Surrogate-model predictions

- diamond cubic elemental silicon, nearest-neighbor Au_Si–Mg_Si pair: ML-estimated HSE (remark: shallow levels aren't counted) charge-state transition level (1−/0) under the CBM 0.65 eV